Estimates, from a fitted model

ML-estimated formation enthalpy [eV/atom]:
Sm3Ni6As2: -0.75
SiF₂ (silicon difluoride): -2.71
Cu2PKO5: -1.83
BaPt3 (P63/mmc): -0.57
Cd₂₄Y₅: -0.27
Cu2NCl0.29Br0.71: 0.02
SiAl: 0.00
hexagonal ErSi₂ (erbium disilicide) (P6₃/mmc): -0.56
Fe₂Al₃: -0.30
ZnBa₅O₆: -2.70
Ag₃Lu₂F₉: -2.92
Ti₀.₉₉Ce₀.₀₁H₁.₅: -0.45
K5Fe4Si4O16F: -2.50
TlHICl: -0.64
WPt (Pnma): -0.23
ZnBr₃: -0.92
CaPbO₃ (calcium metaplumbate): -1.99
GaH₃ (gallane): 0.17
CuAu₂Te₂: -0.06
ZnCrO₄ (zinc chromate): -1.72
ErBrO: -3.28
Zn₁₉Cs₅: -0.07
CoFeTi₂: -0.39
cubic LuO (lutetium monoxide) (Fm-3m): -3.09
CdGeN2: -0.13
hexagonal CsCdI₃ (cesium cadmium triiodide) (P6₃/mmc): -1.18
CrS₃TaTe: -0.89
Cs2SBr6: -1.01
Ir₃Cu₃Gd: -0.25
Nb₄Cs₂O₁₃: -2.67
Na₇BrN₂: -0.48
Bi₂SrO₄: -1.82